Surrogate-model predictions for materials that may not exist:

We ran ML-r2SCAN+rVV10 on Fm-3m Au(100) on Pm-3m MgAu(100), fit 4 and found that its shortest interfacial contact distance is 2.67 angstrom. We ran ML-r2SCAN+rVV10 on Fm-3m Pd(110) on P21/c As2Se3(010) and found that its shortest interfacial contact distance is 2.36 angstrom. We ran ML-r2SCAN+rVV10 on the cubic copper(I) iodide (100)/rhombohedral bismuth selenide (0001) interface and found that its shortest interfacial contact distance is 2.40 angstrom. When P-3m1 Cs2PtC2(11-20) on I4/mmm NbGa3(101) is calculated with ML-r2SCAN+rVV10, the shortest interfacial contact distance is 2.40 angstrom. We ran ML-r2SCAN+rVV10 on the cubic beryllium selenide (100)/tetragonal lanthanum oxytelluride (103) interface and found that its shortest interfacial contact distance is 1.49 angstrom. When the rhombohedral Ba₃Nb₂O₈(011̄2)/tetragonal strontium peroxide (001) interface is calculated with ML-r2SCAN+rVV10, the shortest interfacial contact distance is 2.44 angstrom. We ran ML-r2SCAN+rVV10 on the orthorhombic silicon diselenide (110)/cubic ScPdSb(100) interface and found that its shortest interfacial contact distance is 2.64 angstrom. We ran ML-r2SCAN+rVV10 on Pm-3m TlCl(110) on R-3m GeSb2Te4(0001) and found that its shortest interfacial contact distance is 3.55 angstrom. When the cubic iron(110)/cubic Laves phase NdMg₂(100) interface is calculated with ML-r2SCAN+rVV10, the shortest interfacial contact distance is 2.60 angstrom. We ran ML-r2SCAN+rVV10 on Fm-3m ThSe(100) on P6222 NbSi2(0001) and found that its shortest interfacial contact distance is 2.73 angstrom. We ran ML-r2SCAN+rVV10 on I41/amd TaBO4(100) on Pna21 BeSiN2(010) and found that its shortest interfacial contact distance is 1.63 angstrom. When the orthorhombic LaOS(201)/NaCl-type potassium hydride (100) interface is calculated with ML-r2SCAN+rVV10, the shortest interfacial contact distance is 2.39 angstrom. We ran ML-r2SCAN+rVV10 on the rhombohedral RbLuS₂(0001)/hexagonal copper(I) iodide (101̄0) interface and found that its shortest interfacial contact distance is 3.59 angstrom. When the trigonal titanium diselenide (0001)/orthorhombic AlGaN₂(010) [wurtzite (10-10)] interface, coincidence cell 4 is calculated with ML-r2SCAN+rVV10, the shortest interfacial contact distance is 2.75 angstrom. We ran ML-r2SCAN+rVV10 on the B1 neodymium antimonide (100)/cubic ruthenium monosilicide (100) interface and found that its shortest interfacial contact distance is 2.65 angstrom. When the CaCu5-type ThIr₅(0001)/cubic cadmium selenide (110) interface is calculated with ML-r2SCAN+rVV10, the shortest interfacial contact distance is 2.50 angstrom.